Machine-learning estimates, not calculations

compound	space group	case	method	remark	result
hafnon (hafnium silicate)	-	complex formed by substitutional Be on the Si site and a Si-site vacancy	surrogate DFT-HSE06	-	binding energy (neutral pair from neutral constituents, isolated defects minus complex) 1.4 eV
CaF<sub>2</sub> (calcium fluoride)	Fm-3m	complex formed by substitutional Ba on the Ca site and substitutional Si on the Ca site	ML-DFT-HSE06	-	binding energy (Ba<sub>Ca</sub><sup>0</sup> + Si<sub>Ca</sub><sup>+2</sup> -> (Ba<sub>Ca</sub>-Si<sub>Ca</sub>)<sup>+2</sup>, isolated defects minus complex) 0.44 eV
rutile GeO2	P42/mnm	Cd on Ge's site next to N on O's site	ML-DFT-HSE06	-	binding energy (Cd<sub>Ge</sub><sup>-1</sup> + N<sub>O</sub><sup>0</sup> -> (Cd<sub>Ge</sub>-N<sub>O</sub>)<sup>-1</sup>, isolated defects minus complex) 0.42 eV
ZrO2	P42/nmc	Sb migration by the interstitial mechanism, tetragonal, charge +1	ML-predicted DFT-r2SCAN	-	migration barrier 1.27 eV
zinc blende gallium arsenide	-	complex formed by substitutional B on the Ga site and substitutional Nb on the Ga site	ML-estimated DFT-HSE06	-	binding energy (neutral pair from neutral constituents, isolated defects minus complex) 0.07 eV
diamond cubic Si	Fd-3m	interstitial vanadium (V, which isn't a vacancy) next to interstitial vanadium (V, which isn't a vacancy)	ML-DFT-HSE06	shallow levels aren't counted	(+1/+2) level relative to the valence band maximum 0.42 eV
3C-SiC	F-43m	Nb on Si's site next to Sc on Si's site	estimated DFT-HSE06	shallow levels aren't counted	(0/+1) level relative to the valence band maximum 0.01 eV
zinc blende boron nitride	-	vacancy-mediated Be diffusion on the B sublattice, -4 charge state	surrogate DFT-r2SCAN	-	migration barrier 2.95 eV
rock salt titanium carbide	-	vacancy-mediated Zn diffusion on the C sublattice	ML-estimated DFT-r2SCAN	-	migration barrier 4.77 eV
zinc blende indium phosphide	-	Al<sub>i</sub> migration, +1 charge state	ML-estimated DFT-r2SCAN	-	migration barrier 1.23 eV
quartz (silica)	P3<sub>2</sub>21	complex formed by an interstitial Fe atom and an O self-interstitial	ML-DFT-HSE06	shallow levels aren't counted	(−1/0) level's depth below the conduction band minimum 3.11 eV
LaAlO3	R-3c	Sn migration by the interstitial mechanism, rhombohedral, charge 0	ML-predicted DFT-HSE06	-	migration barrier 0.98 eV